Calculated results with some random noise added

Within approximate HSE06, the C_Si-F_i pair in 4H-SiC (remark: the host may rearrange around C_Si–F_i(+1); C_Si–F_i can rearrange into a lower defect) is found to have a transition level above valence band (+1/-1) of 1.33 eV. Substitutional tungsten on the indium sublattice beside magnesium substituting for zinc in crystalline InGaZnO4, with Ga and Zn ordered in rows was studied in approximate HSE06 (remark: Mg_Zn–W_In(+3) may not be converged; W_In(+3) may not be converged), where its pair binding energy at total charge +3 equals -0.02 eV. Mobile interstitial Au [+1] in SnO (space group P4/nmm) (tetragonal) was studied in approximate r2SCAN, where its hopping barrier for long-range diffusion (within the (0 0 1) plane) equals 0.11 eV. A complex of barium on the hafnium site and sulfur at an oxygen site in monoclinic HfO2 (space group P21/c) was studied in approximate HSE06, where its energy of the +2/0 transition above the valence band top equals 2.93 eV. Within approximate HSE06, the +1 state of B_int in zinc-blende GaP is found to have a diffusion barrier (in all three dimensions) of 1.03 eV. Sn migration by the interstitial mechanism in MoS2 (space group P63/mmc) (bulk 2H, charge 0, unpaired electrons: 2) was studied in approximate r2SCAN (remark: r2SCAN's barrier changed by -0.24 eV from the smaller supercell to the larger, so it may not be converged in the cell's size; In r2SCAN, at the lowest form, 2.0 electrons are in levels that lie above the host's conduction edge or under 0.15 eV below it, so they may be the host's, and the defect may not hold this charge there; In r2SCAN, at the highest saddle, 1.0 electrons are in levels that lie above the host's conduction edge or under 0.15 eV below it, so they may be the host's, and the defect may not hold this charge there; If the spin changes on the way, to 0 unpaired electrons, the barrier in r2SCAN could be as low as 0.82 eV), where its migration barrier (within the (0 0 1) plane) equals 0.74 eV. Substitutional Al on the Ge sublattice beside substitutional Al on the Ge sublattice in diamond-cubic Ge (space group Fd-3m) was studied in approximate HSE06 (remark: Al_Ge–Al_Ge(0) may not be converged), where its ε(0/-1) referenced to the valence band edge equals 0.14 eV. Within approximate HSE06, the first-neighbour pair formed by one Hf atom in place of a host In atom and N occupying one O site in bixbyite In2O3 is found to have a thermodynamic charge transition level (+1/0) from the valence band of 1.81 eV. F on O's site next to Ga on Zr's site in monoclinic ZrO2 was studied in approximate HSE06, where its binding energy at E_F = the conduction band's bottom equals 1.23 eV. Within approximate HSE06, a single P atom replacing Si paired with one Al atom in place of a host Si atom at nearest-neighbour distance in zircon, ZrSiO4 is found to have a binding energy when E_F lies at mid-gap of 0.06 eV. A complex of a nitrogen atom occupying an oxygen site and the aluminum vacancy in θ-Al2O3 was studied in approximate HSE06 (remark: N_O–v_Al can rearrange into a lower defect), where its binding energy (positive if they attract) (N_O(+1) + v_Al(-1) → N_O–v_Al(0)) equals 3.59 eV. A nearest-neighbor pair of N on the O site and Hf replacing an Al atom in rhombohedral LaAlO3 was studied in approximate HSE06 (remark: Hf_Al–N_O(+5) is lower with its parts further apart; Hf_Al–N_O(+5) may not be converged), where its binding energy (positive if they attract) (Hf_Al(+1) + N_O(+4) → Hf_Al–N_O(+5)) equals -0.82 eV. Within approximate HSE06, a nearest-neighbor pair of lithium in place of one gallium atom and chlorine in place of one oxygen atom in β-Ga2O3 is found to have a location of ε(+1/0) above the valence band edge of 0.23 eV. Within approximate HSE06, O substituting for As next to Sn replacing a Ga atom in cubic GaAs is found to have an energy lowering upon pairing, O_As(+1) + Sn_Ga(+1) → O_As–Sn_Ga(+2) of -0.4 eV. The first-neighbour pair formed by substitutional S on the N site and the N vacancy in wurtzite AlN was studied in approximate HSE06, where its E(0/-1) − E_VBM equals 5.35 eV. Within approximate HSE06, O on N's site next to O on N's site in hexagonal BN is found to have a (+1/0) level measured from the valence band maximum of 3.4 eV. A C atom occupying an O site next to a vacant O site in HfZrO4 (space group Pc) (an ordered alloy) was studied in approximate HSE06, where its energy released by the reaction C_O(0) + v_O(+2) → C_O–v_O(+2) equals 1.22 eV. A nearest-neighbor pair of an extra, interstitial F atom and In in place of one Ga atom in wurtzite GaN was studied in approximate HSE06 (remark: In_Ga–F_i(+1) is lower with its parts further apart; In_Ga–F_i can rearrange into a lower defect; the host may rearrange around In_Ga–F_i(+1)), where its +1/-1 level, VBM-referenced equals 0.48 eV. Bi on Si's site next to a vacancy of Si in diamond cubic Si (space group Fd-3m) was studied in approximate HSE06, where its ε(0/-1) measured down from the conduction band edge equals 0.3 eV. Sn on interstitial sites [+2] in ZnS (zinc-blende) was studied in approximate r2SCAN (remark: In r2SCAN a form with the displaced host atom further from the guest, or the host further rearranged, lies up to 0.2 eV below the lowest compact form), where its migration barrier (in all three dimensions) equals 0.38 eV. Within approximate HSE06, N on the O sublattice directly beside Cu on the Zn sublattice in wurtzite ZnO (space group P63mc) is found to have a neutral-state association energy of 0.34 eV. N on O's site next to N on O's site in rutile GeO2 was studied in approximate HSE06 (remark: the host may rearrange around N_O–N_O(+4); the host may rearrange around N_O(+4)), where its stabilization energy of the pair in N_O(0) + N_O(+4) → N_O–N_O(+4) equals 2.78 eV. Within approximate HSE06, beryllium in place of one gallium atom next to gallium replacing an antimony atom in zinc-blende GaSb (space group F-43m) (remark: Ga_Sb(0) may not be converged) is found to have a reaction energy gain for Be_Ga(-1) + Ga_Sb(0) → Be_Ga–Ga_Sb(-1) of -0.26 eV. Within approximate HSE06, the first-neighbour pair formed by an empty O lattice site and substitutional F on the O site in cubic Y2O3 (space group Ia-3) is found to have an association energy for F_O(0) + v_O(0) → F_O–v_O(0) of 0.16 eV.